* samarium platinum arsenide SmPtAs [P63/mmc]: ML-r2SCAN longitudinal wave speed c_L 4.11 km s⁻¹
* GdAcAl5 intermetallic [P4/mmm]: ML-r2SCAN (remark: probably metallic, and in good metals electrons carry most of the heat) minimum phonon thermal conductivity 0.750 W/m-K
* Cu(111)/Ca3V2O8(11-2) Schottky contact: ML-r²SCAN+rVV10 with HSE06 band edges (remark: this method failed a lab check) hole Schottky barrier 4.05 eV
* MgHfN2 [Cmce]: ML-r²SCAN+SOC band gap E_g including spin-orbit coupling (r2SCAN) 1.21 eV
* gallium sulfide GaS5 [Cmcm]: ML-r²SCAN+rVV10 mass density 2.79 g cm⁻³
* C24H42P2Br2Pd [P-1]: ML-r²SCAN+rVV10 hole density-of-states effective mass 13.4 m0
* BaCa2Ni4P2Au6 [I4/mmm]: ML-r2SCAN root mean square (RMS) electron velocity on the Fermi surface 4.28 ×10⁵ m/s
* holmium silver germanide Ho2AgGe6 [Amm2]: ML-r2SCAN CIE 1976 lightness 82.2